Within ML-r2SCAN+U shifted to the HSE06 gap, Pb₄MnO₉ (P1, triclinic) is found to have a η_max of an ideal 0.5 μm thick solar cell (direct transitions only) of 17.1 %.
Al₄SiO₈ (C2/m, monoclinic) was studied in ML-r2SCAN shifted to the HSE06 gap, where its η_max of an ideal 0.5 μm thick solar cell (direct transitions only) equals 0.0 %.
Within ML-r2SCAN+rVV10 shifted to the HSE06 gap, Ga₂CdSrAs₆ (Cmce, orthorhombic) is found to have a η_max of an ideal 0.5 μm thick solar cell (direct transitions only) of 18.1 %.
Within ML-r2SCAN shifted to the HSE06 gap, RuGdBa₂O₆ (R-3, rhombohedral) is found to have a η_max of an ideal 0.5 μm thick solar cell (direct transitions only) of 6.7 %.
ZnK₄O₃ (P-1, triclinic) was studied in ML-r2SCAN shifted to the HSE06 gap, where its η_max of an ideal 0.5 μm thick solar cell (direct transitions only) equals 2.5 %.
Hf₃Sb₂P₆O₂₄ (R3, rhombohedral) was studied in ML-r2SCAN shifted to the HSE06 gap, where its η_max of an ideal 0.5 μm thick solar cell (direct transitions only) equals 0.0 %.
Be₂PtTe₂S₂ (C2/m, monoclinic) was studied in ML-r2SCAN+rVV10 shifted to the HSE06 gap, where its η_max of an ideal 0.5 μm thick solar cell (direct transitions only) equals 18.7 %.
TiCr₃Gd₃BaO₁₂ (P2/c, monoclinic) was studied in ML-r2SCAN+U shifted to the HSE06 gap, where its η_max of an ideal 0.5 μm thick solar cell (direct transitions only) equals 0.5 %.
Within ML-r2SCAN+rVV10 shifted to the HSE06 gap, C₈H₆Br₄ (P-1, triclinic) is found to have a η_max of an ideal 0.5 μm thick solar cell (direct transitions only) of 0.0 %.
BTa₃O₉ (C2/m, monoclinic) was studied in ML-r2SCAN shifted to the HSE06 gap, where its η_max of an ideal 0.5 μm thick solar cell (direct transitions only) equals 0.0 %.
Np₃GdK₄O₁₂ (Im-3m, cubic) was studied in ML-r2SCAN shifted to the HSE06 gap, where its η_max of an ideal 0.5 μm thick solar cell (direct transitions only) equals 2.1 %.
Within ML-r2SCAN+rVV10 shifted to the HSE06 gap, Bi₄Y₂S₉ (P-3c1, trigonal) is found to have a η_max of an ideal 0.5 μm thick solar cell (direct transitions only) of 11.8 %.
Within ML-r2SCAN shifted to the HSE06 gap, Ba3W2O9 (R-3m) is found to have a η_max of an ideal 0.5 μm thick solar cell (direct transitions only) of 0.0 %.
HoCO₃ (Pnma, orthorhombic) was studied in ML-r2SCAN shifted to the HSE06 gap, where its η_max of an ideal 0.5 μm thick solar cell (direct transitions only) equals 0.1 %.
Bi₂KCs₂Br₉ (P-3m1, trigonal) was studied in ML-r2SCAN+rVV10 shifted to the HSE06 gap, where its η_max of an ideal 0.5 μm thick solar cell (direct transitions only) equals 2.7 %.
Ni2V2O7 (C2/m) was studied in ML-r2SCAN+U shifted to the HSE06 gap, where its η_max of an ideal 0.5 μm thick solar cell (direct transitions only) equals 2.3 %.
Within ML-r2SCAN shifted to the HSE06 gap, FePrH₆ (R-3m, rhombohedral) is found to have a η_max of an ideal 0.5 μm thick solar cell (direct transitions only) of 4.3 %.
Within ML-r2SCAN+U shifted to the HSE06 gap, Mn₂Ni₃Mg₈O₁₃ (P-1, triclinic) is found to have a η_max of an ideal 0.5 μm thick solar cell (direct transitions only) of 0.2 %.
Cu2CrGaO4 (P-3m1) was studied in ML-r2SCAN+U shifted to the HSE06 gap, where its η_max of an ideal 0.5 μm thick solar cell (direct transitions only) equals 0.7 %.
Ga₂InN₃ (Cc, monoclinic) was studied in ML-r2SCAN shifted to the HSE06 gap, where its η_max of an ideal 0.5 μm thick solar cell (direct transitions only) equals 22.1 %.
Within ML-r2SCAN shifted to the HSE06 gap, ScLaF₆ (Fm-3m, cubic) is found to have a η_max of an ideal 0.5 μm thick solar cell (direct transitions only) of 0.0 %.
Within ML-r2SCAN+U shifted to the HSE06 gap, nickel rhodite (Imma, orthorhombic) is found to have a η_max of an ideal 0.5 μm thick solar cell (direct transitions only) of 12.4 %.
Pb₄TcNp₃O₁₆F₄ (Pmn2₁, orthorhombic) was studied in ML-r2SCAN shifted to the HSE06 gap, where its η_max of an ideal 0.5 μm thick solar cell (direct transitions only) equals 5.3 %.
Sr2MnZrO6 (Fm-3m) was studied in ML-r2SCAN+U shifted to the HSE06 gap, where its η_max of an ideal 0.5 μm thick solar cell (direct transitions only) equals 0.4 %.